amorphous Al54Ta28Ti18 oxide by ML-r2SCAN+rVV10 (remark: a learned potential made the glass) → density 5.1 g/cm³
Al [P6_3/mmc], single antimony impurity atom by ML-r²SCAN → heat of solution from its element 1.3 eV
tetragonal CoPt(101) contact to cubic MgS(100) by ML-r2SCAN+rVV10 with HSE06 band edges (remark: this method failed a lab check) → electron barrier 1.3 eV
KAgNi2V2O8 [P21/m], (10-1) surface by an ML model of the study of adsorption in HSE06 (starting from r2SCAN+rVV10's structures) → adsorption energy of CO by HSE06 -0.5 eV
CdGaAsO [P-42m], (001) slab by an ML model of the study of adsorption in HSE06 (starting from r2SCAN's structures) → adsorption energy of H by HSE06 0.0 eV
LiCuAl2S4 [I-4] by ML-r²SCAN → mean electron mass 0.5 m_e
tetragonal AgInSe2(101)/tetragonal TiSb2(112) interface by ML-r2SCAN+rVV10 (remark: this method failed a lab check) → work of separation 0.9 J/m²
Hf7ZrO16 [P-1], holmium replacing hafnium by ML-r2SCAN with HSE06 band edges (remark: further charges may be stable; 4f levels left out) → transition level above valence band (0/-1) 0.7 eV
crystalline Hf3WC4 deposited on amorphous Al2O3, with 4.5 interfacial O atoms per nm² by ML-r²SCAN (remark: a learned potential made the glass) → unrelaxed work of separation 2.7 J/m²
Ru(11-20)/1L-MoS2 by ML-r2SCAN+rVV10 → unrelaxed work of separation 2.3 J/m²
V4CrGa [C2/m], (001) slab by ML-r²SCAN → surface energy 2.3 J/m2
GaSiSe [R-3m], at 300 K by ML-r2SCAN+rVV10 → isotopically pure lattice thermal conductivity 27 W/(m K)
Ca3La2N10 [R-3m] by ML-vdW-DF3-opt2 → energy of formation -0.8 eV/atom
Hf6N [P-3m1], (01-12) slab by ML-r²SCAN → work function 3.8 eV
amorphous SiO2/HfO2 with an oxide layer of 75% Sr and 25% Al by ML-r²SCAN (remark: a learned potential made the glass; this method failed a lab check; the HfO2 is largely crystalline) → threshold shift -0.89 V
film of TiN(001) on Ta2O5(111) (B-type pentoxide structure) by ML-r2SCAN+rVV10 with HSE06 band edges → electron barrier 0.6 eV